# Machine-learning estimates for materials that may not exist

Q: What does ML-r2SCAN give for Mg3Si3AgMo5 (R3m)?
A: The intrinsic resistivity at 300 K is 44 uOhm cm.

Task: estimate the ML-r2SCAN result for MgZr3Bi2 (P4/nmm).
Answer: intrinsic resistivity at 300 K 44 uOhm cm

Task: estimate the ML-PBEsol+SOC result for SrFeAs5Au5 (Cmmm).
Answer: intrinsic resistivity at 300 K 70 uOhm cm

Task: estimate the ML-r2SCAN result for Tm3Pd2RhAu3 intermetallic (P3m1).
Answer: intrinsic resistivity at 300 K 23 uOhm cm

Q: What does ML-PBEsol give for Y4CBi2 (I4/mmm)?
A: The intrinsic resistivity at 300 K is 80 uOhm cm.

Q: What does ML-r2SCAN give for LaHfFe2 (P3m1)?
A: The intrinsic resistivity at 300 K is 67 uOhm cm.

Task: estimate the ML-r2SCAN result for LaC8 (lanthanum carbide) (Fddd).
Answer: intrinsic resistivity at 300 K 14 uOhm cm

Q: What does ML-PBEsol give for Cd2CoIn intermetallic (Imm2)?
A: The intrinsic resistivity at 300 K is 36 uOhm cm.